Al2O3(100) (β-gallia type)/Zr(0001) interface / ML-r²SCAN+rVV10 with HSE06 band edges / electron barrier 1.8 eV
V(110) on Ta2Si(112) (CuAl2 structure) / ML-r²SCAN+rVV10 (remark: this method failed a lab check) / work of separation 4.7 J/m²
V-terminated 211 MAX-type V2AlC(0001)/CuZn(110) interface / ML-r²SCAN+rVV10 (remark: this method failed a lab check) / work of separation 4.1 J/m²
Tl2Cu2GeO4 [Fmm2], (010) surface / ML-DFT-r2SCAN / ionization potential 4.1 eV